Predictions of a model fitted to DFT

ML-r2SCAN+rVV10 run on melt-quenched amorphous Sn–Ge–Sb–Se (6 at.% Sn, 13 at.% Ge, 27 at.% Sb and 54 at.% Se) (remark: a learned potential made the glass) finished: mass density ρ_m = 5.15 g/cm³
ML-r2SCAN+rVV10 run on Ba3RaSr2As4 [R-3m] finished: effective mass of a hole (m*_h) = 0.69 mₑ